Machine-learning estimates, not calculations

polar orthorhombic HfO2, complex of Al at a Hf site and a Co interstitial
functional: ML-predicted HSE06
binding energy (positive if they attract) (Al_Hf(-1) + Co_i(0) → Al_Hf–Co_i(-1)): 0.65 eV

silicon, complex of an extra, interstitial Be atom and a N_i interstitial
functional: surrogate HSE06
binding energy (positive if they attract) (Be_i(0) + N_i(-1) → Be_i–N_i(-1)): 1.68 eV